* BiY6Sb3As2Se2 (C2/m): ML-HSE06 predicted band gap 0.00 eV
* Ac4Si2O7S3 (I41/amd), (001) surface, from the bulk band edges: ML-r2SCAN valence band maximum below the vacuum level 5.50 eV